Properties predicted by machine learning for real and hypothetical materials (not first-principles results).

ML-r²SCAN+rVV10, quasi-harmonic to first order run on ZnAlAsS [#160] finished: mean linear thermal expansion coefficient at 300 K from r2SCAN = 6.2 ppm/°C